Estimates, from a fitted model

# ML-estimated band gap [electronvolts]; ML-estimated melting temperature [K]
NiMoPb2O6 = 2.16 1330
YbZn3P3 = 0.95 1459
NaGa5Te8 (space group Fd-3m) = 1.28 951
Sm3BiO6 = 3.12 1994
Ta2Cu3O8 = 2.53 1671
ZnTeS4 = 2.02 776
SrCdSi0.9Hf0.1S4 = 3.44 1370
K2Te3Pt = 0.93 991
Y1.9Cr0.1S3 = 2.28 1861
CdGd2Se4 = 1.90 1644
CsZn(NH2)3 = 3.51 608
Sr2ZnSeO6 = 3.85 1557
MgSc2Se3.98S0.02 = 2.29 1719
Ba3SnSc2Te8 = 0.77 1346
Cs0.9Rb0.1Pb2Br5 = 3.60 737
Hg2CsSbSe5 = 1.77 804
SrSnHgSe4 = 2.06 1084
K2Pd0.85Mn0.15F6 = 2.38 777
Ba3Rb2S4 = 3.59 1540
MgSiH2O4 = 7.45 1084
Ba3Lu2TeO5 = 3.05 2043
NaAgZnS2 = 2.41 1111
BaMg2Ta2O8 = 4.39 1888
NaInCl4 (sodium tetrachloroindate) = 4.86 612
Mg4Nb1.8Ta0.2O9 = 4.47 2043
SrS7 = 2.60 604
AlZn2AgS4 = 3.25 1493
BaCdAs0.25P0.75F = 1.71 1426
Na5WNO4 = 3.27 1094
MgSe9 = 1.72 577
Cl11RbTa3V (space group Pnma) = 1.31 934
K2Sn3Bi2S10 = 1.64 968